Estimates, from a fitted model

Table. ML-estimated lattice constant a [angstroms].
Cd6La (I23): 7.97
tetragonal ScSi₂C₂ (P4/mbm, #127): 3.633
rhombohedral Nd₀.₈₃Ho₀.₁₇ (R3̄m, #166): 3.991
tetragonal Fe₄ScGe₂ (P4₂/mnm, #136): 7.16
TiAlBiRh (F-43m): 6.70
cubic Fe₄NbAs₁₂ (Im3̄, #204): 7.63
tetragonal CoLaSi₃ (I4mm, #107): 4.178
rhombohedral Mn₁.₂₉Co₁.₇₁TeO₆ (R3̄, #148): 7.86